Properties predicted by machine learning.

## amorphous Si49Y27Mg12Ti12 oxide
ML-HSE06 hybrid DFT results
remark: a learned potential made the glass
estimated gap with tail states: 4.7 eV

## Ga3 In1 N4 in P3m1, trigonal, N<sub>In</sub> defect
ML-HSE06 hybrid DFT results
remark: further charges may be stable
transition level above valence band (+1/0): 1.3 eV